Machine-learning estimates, not calculations

[estimated r2SCAN+rVV10] TbMg (100) (Pm-3m) on a TmN (100) (Fm-3m) substrate (remark: this method failed a lab check: work of separation): work of separation (WoS) = 2.09 J m-2
[estimated r2SCAN+rVV10] Nb2AlC (0001) (P6_3/mmc) on a NbAu2 (11-20) (P6/mmm) substrate: work of separation (WoS) = 4.64 J m-2